Calculated results with some random noise added

Calculations on the 1NN complex of Sr at a site normally held by La with the Sr_La substitutional defect in A-La2O3 with approximate HSE06 (remark: the host may rearrange around Sr_La–Sr_La(0)) yield a 0/-2 thermodynamic level (from VBM) of 1.15 eV.
Calculations on a complex of a missing Sn atom and a vacant Sn site in litharge-type SnO with approximate HSE06 (remark: v_Sn–v_Sn(-4) may not be converged) yield an energy gain upon v_Sn(-2) + v_Sn(-2) → v_Sn–v_Sn(-4) of -0.51 eV.